Estimates, from a fitted model

Table. ML-estimated room-temperature thermal conductivity [W/(cm K)].
Ce2C2IrN: 0.038
Ca1.008Mg0.7872Ti0.003Mn0.1968Fe0.005C2O6: 0.049
Rb2Si3HgSe8: 0.0053
SrSO4·2H2O: 0.010
Cu0.836Li0.044Ag0.1InTe2: 0.021
ScFeSb: 0.066
Cs2CdO2: 0.010
HfCu2Se2 (space group P-3m1, #164): 0.016
BSbH4O6: 0.023
SrCo1.63Ni0.37As2: 0.12
Sr7CaTl4S14: 0.0072
ScFeAs: 0.046
Pb3I6O6N8: 0.011
NaTe3In2Br: 0.0054
FeH15N5Cl3: 0.022
SeB2: 0.73